{"compound": "BiSr4NTe", "space_group": "I4mm", "method": "ML-HSE06", "electronic permittivity": 6.96}
{"compound": "Ni9Cu2CoBe3Mn", "space_group": "P-3m1", "system": "(11-20) surface plane", "method": "ML-r2SCAN", "work function [eV]": 4.79}
{"compound": "Ir8Ga3AlO24", "space_group": "Imma", "system": "Ga–Ir antisite pair, charge: 0", "method": "ML-r2SCAN", "energy to exchange two nearby atoms [eV]": 0.23}
{"compound": "MoZn2SrN4", "space_group": "P63mc", "method": "ML-r2SCAN", "remark": "without LO-TO splitting", "highest zone-center phonon frequency [cm-1]": 904}
{"compound": "Ti5Sb3Ru", "space_group": "P63/mcm", "method": "ML-r2SCAN", "plasma frequency [eV]": 2.42}
{"compound": "In26FeRhP26", "space_group": "Cm", "method": "ML-r2SCAN", "estimated band gap [eV]": 0.19}
{"compound": "SrB2F8", "space_group": "P21/c", "method": "ML-r2SCAN", "formation energy [eV/atom]": -3.47}
{"compound": "glassy TeO2-WO3 (molar ratio 57:43)", "method": "ML-r2SCAN+rVV10", "remark": "a learned potential made the glass", "Young's modulus [GPa]": 45.5}
{"compound": "Tc2RhO6", "space_group": "Pm", "system": "(1 0 1) surface plane", "method": "ML-r2SCAN", "work function [eV]": 5.50}
{"compound": "AuNb3", "space_group": "Pm-3n", "method": "ML-PBEsol", "shear modulus [GPa]": 67}
{"compound": "ZrMo2/BAs (001) metal-semiconductor junction", "method": "ML-r2SCAN with HSE06 band edges", "remark": "this method failed a lab check", "electron barrier [eV]": 1.03}
{"compound": "glassy Te59Ge24Si17", "method": "ML-r2SCAN+rVV10", "remark": "a learned potential made the glass", "density [g/cm³]": 4.86}
{"compound": "PrRb3F6", "space_group": "R3", "method": "ML-HSE06", "remark": "4f levels left out", "estimated band gap [eV]": 7.90}
{"compound": "Mo2Y2O7", "space_group": "I41/a", "method": "ML-r2SCAN+U", "remark": "without LO-TO splitting", "highest zone-center phonon frequency [cm-1]": 726}
{"compound": "hexagonal K3Sb (0001) on top of tetragonal Rb2HgO2 (001)", "method": "ML-r2SCAN+rVV10 with HSE06 band edges", "valence offset (film less substrate) [eV]": 2.61}
{"compound": "a-Al2O3 with a BaCr metal gate", "method": "ML-r2SCAN", "remark": "a learned potential made the glass; this method failed a lab check", "effective work function [eV]": 3.31}
{"compound": "CdBe2Se3", "space_group": "Cc", "method": "ML-r2SCAN", "mean lattice thermal conductivity with one isotope of each element at 300 K by the Boltzmann equation in r2SCAN [W/(m K)]": 8.9}
{"compound": "Ge–a-Zr0.7Al0.3O1.59N0.18 interface", "method": "ML-r2SCAN with hybrid band edges", "remark": "a learned potential made the glass; this method failed a lab check", "electron barrier [eV]": 2.04}
{"compound": "Ni2SrP2", "space_group": "P4/nmm", "system": "(0 0 1) surface plane", "method": "ML-r2SCAN", "adsorption energy of CH3 by r2SCAN [eV]": 0.38}
{"compound": "melt-quenched amorphous W71Hf29", "method": "ML-r2SCAN", "remark": "a learned potential made the glass; the modulus is about 15% above a fully relaxed glass's", "Young's modulus [GPa]": 163}
{"compound": "Sc2WMn3", "space_group": "C2/m", "method": "ML-PBEsol", "phonon-limited resistivity at 300 K [μΩ cm]": 117}
{"compound": "Ta2SnO6", "space_group": "P31m", "method": "ML-r2SCAN", "shear modulus [GPa]": 44.0}
{"compound": "CsSeO2F", "space_group": "Pnma", "method": "ML-r2SCAN+rVV10, averaged at 300 K", "mean hole mass [mₑ]": 4.3}
{"compound": "Zn4Be12Se15S", "space_group": "R3m", "method": "ML-r2SCAN+rVV10", "estimated band gap [eV]": 3.03}